Machine-learning estimates, not calculations

{"compound": "trigonal tin disulfide (0001)/rhombohedral boron subarsenide (0001) interface", "method": "surrogate r2SCAN+rVV10", "ideal work of separation (W_sep) [J/m^2]": 1.88}
{"compound": "tantalum nitride (11-20) [P-6m2]/antifluorite diiridium phosphide (111) interface", "method": "surrogate r2SCAN+rVV10", "ideal work of separation (W_sep) [J/m^2]": 3.6}
{"compound": "hexagonal niobium diselenide (0001)/tetragonal bismuth oxyiodide (001) interface", "method": "surrogate r2SCAN+rVV10", "remark": "this method failed a lab check: work of separation", "ideal work of separation (W_sep) [J/m^2]": 0.24}
{"compound": "body-centered tetragonal indium(110)/chalcopyrite magnesium germanium phosphide (110) interface", "method": "surrogate r2SCAN+rVV10", "remark": "this method failed a lab check: work of separation", "ideal work of separation (W_sep) [J/m^2]": 0.92}
{"compound": "hexagonal aluminum diboride (10-12)/tetragonal Ag2BaGeS4(001) interface", "method": "surrogate r2SCAN+rVV10", "remark": "this method failed a lab check: work of separation", "ideal work of separation (W_sep) [J/m^2]": 1.02}
{"compound": "fluorite-structured strontium fluoride (110) covered by CuZn(110)", "method": "surrogate r2SCAN+rVV10", "remark": "this method failed a lab check: a work of adhesion's change between two substrates", "separation work [J/m^2]": 0.4}
{"compound": "cubic indium arsenide (110)/cubic ScNiBi(110) interface", "method": "surrogate r2SCAN+rVV10", "ideal work of separation (W_sep) [J/m^2]": 1.83}
{"compound": "Pbcn W2C(010) on R-3c FeBO3(0001)", "method": "surrogate r2SCAN+rVV10", "remark": "this method failed a lab check: work of separation", "ideal work of separation (W_sep) [J/m^2]": 2.25}
{"compound": "hexagonal tantalum diboride (0001)/orthorhombic AlGaN2(010) [wurtzite (10-10)] interface", "method": "surrogate r2SCAN+rVV10", "remark": "this method failed a lab check: work of separation", "ideal work of separation (W_sep) [J/m^2]": 3.89}
{"compound": "orthorhombic dinickel germanide (001)/fcc aluminum(111) interface", "method": "surrogate r2SCAN+rVV10", "ideal work of separation (W_sep) [J/m^2]": 3.93}
{"compound": "tetragonal Sr2ZnN2(001)/cubic barium zirconate (100) interface", "method": "surrogate r2SCAN+rVV10", "ideal work of separation (W_sep) [J/m^2]": 1.12}
{"compound": "orthorhombic platinum digermanide (010)/tetragonal dititanium nitride (111) interface", "method": "surrogate r2SCAN+rVV10", "ideal work of separation (W_sep) [J/m^2]": 3.32}